Machine-learning estimates, not calculations

| Crystal | Space group | System | Functional | Remark | 0/-1 thermodynamic level (from VBM) [eV] |
|---|---|---|---|---|---|
| α-quartz SiO2 | P3221 | Ge_Si-C_i complex | estimated HSE06 | shallow levels aren't counted | 5.28 |